- (2 0 1̄) ZrTa₂O₇ surface (C2/m): ML-r²SCAN+rVV10 ionization energy 7.68 eV